Machine-learning estimates, not calculations

We ran ML-estimated r2SCAN+rVV10 on P63/m Nb3S4(10-10) on P213 RuSi(110) (remark: this method failed a lab check: work of separation) and found that its work of separation W_sep is 1.97 J m-2.

We ran ML-estimated r2SCAN+rVV10 on cubic lanthanum antimonide (100)/hexagonal NbAu2 (10-10) and found that its work of separation W_sep is 2.58 J m-2.

When tetragonal titanium trialuminide (001)/hexagonal titanium monoselenide (10-10) is calculated with ML-estimated r2SCAN+rVV10, the work of separation W_sep is 1.78 J m-2.

We ran ML-estimated r2SCAN+rVV10 on tetragonal V3B2 (100)/tetragonal cobalt distannide (101) and found that its work of separation W_sep is 3.18 J m-2.